ML estimates for known or invented materials (not calculations).

an ML model of a learned potential predicts that amorphous Ge87Al13 oxide has a specific mass of 3.1 g/cm^3.
ML-r2SCAN+rVV10 gives Fm-3m Co2FeAl(110) on Fd-3m LiGa(100) (remark: this method failed a lab check) a work of separation of 2.5 J m⁻².